Estimates from a network trained on simulations for materials that may not exist

ML-r2SCAN shifted to the HSE06 gap run on PuSc₂Sn₃O₉ in P-3m1, no. 164 finished: n_∞ = 2.37
ML-r2SCAN+rVV10 shifted to the HSE06 gap run on C₁₈Na₁₂S₂O₆ in P-1, no. 2 finished: n_∞ = 1.85
ML-r2SCAN shifted to the HSE06 gap run on LiZr₂P₃O₁₂ in R-3c, no. 167 finished: n_∞ = 1.67
ML-r2SCAN shifted to the HSE06 gap with spin–orbit coupling run on PaRbN₂ in R-3m, no. 166 finished: n_∞ = 2.36
ML-r2SCAN+rVV10 shifted to the HSE06 gap run on BiLuO₃ in R3c, no. 161 finished: n_∞ = 2.21
ML-r2SCAN shifted to the HSE06 gap run on SrPdPt2O6 in P1 finished: n_∞ = 2.85
ML-r2SCAN+rVV10 shifted to the HSE06 gap run on TiCoBa₂S₅ in Cmc2₁, no. 36 finished: n_∞ = 2.63
ML-r2SCAN shifted to the HSE06 gap run on Bi₂Ga₂CaO₇ in R32, no. 155 finished: n_∞ = 1.95
ML-r2SCAN+U shifted to the HSE06 gap run on In₂CrVSc₂SbO₁₃ in I-4m2, no. 119 finished: n_∞ = 2.19
ML-r2SCAN shifted to the HSE06 gap run on C₈H₉NO₂S in P-1, no. 2 finished: n_∞ = 1.76
ML-r2SCAN+rVV10 shifted to the HSE06 gap run on BaAs2S4 in Cc finished: n_∞ = 2.51
ML-r2SCAN shifted to the HSE06 gap run on GaCa₂PN₄ in P1, no. 1 finished: n_∞ = 2.14